Q: What does ML-DFT (r2SCAN) give for Lu2ScGa3O9 (P6_3cm, #185) (temperature: 300)?
A: The average lattice thermal conductivity κL at 300 K without isotope scattering (Boltzmann transport equation, r2SCAN) is 13 W m-1 K-1.

Task: estimate the ML-DFT (r2SCAN) result for Sr6Mg(SiO3)7 (P-4, #81) (temperature: 300).
Answer: average lattice thermal conductivity κL at 300 K without isotope scattering (Boltzmann transport equation, r2SCAN) 1.3 W m-1 K-1